crystal & method & interface energy per unit area [J/m^2] \\
\hline
ZrMo2/ZnSe(001) stack & ML-DFT (r2SCAN) & 0.24 \\
Pd3Pb/Si(110) stack & ML-DFT (r2SCAN) & -0.68 \\
LaSi/In2AsP(001) stack & ML-DFT (r2SCAN) & -0.86 \\
PtTe/GaAs(100) stack & ML-DFT (r2SCAN) & 0.58 \\
Cr on 3C-SiC(110) & ML-DFT (r2SCAN) & 2.55 \\
Mo2S3 on 4H-SiC(000-1) & ML-DFT (r2SCAN) & 1.71 \\
WGe2/Ge(100) stack & ML-DFT (r2SCAN) & 1.23 \\
LaSe/GaAs(100) stack & ML-DFT (r2SCAN) & 0.32 \\